Predictions of a model fitted to DFT for materials that may not exist (not calculations)

| formula | space group | method | cohesive energy [eV per atom] |
|---|---|---|---|
| Ca₄PdGa₂ | R3̄m | ML-DFT-r2SCAN | 3.04 |